Estimated by a model fitted to DFT

With ML-estimated HSE06, we obtain for the Be-Mg pair (Be_Al–Mg_Al) in corundum (aluminum(III) oxide) a binding energy (positive means attraction) for Be_Al⁺ + Mg_Al⁰ → (Be_Al-Mg_Al)⁺ of 0.75 eV.
Calculations on F on C's site next to Ge on C's site in 4H-SiC (space group P63mc) with surrogate HSE06 yield a binding energy (positive means attraction) for F_C³⁺ + Ge_C⁰ → (F_C-Ge_C)³⁺ of 0.42 eV.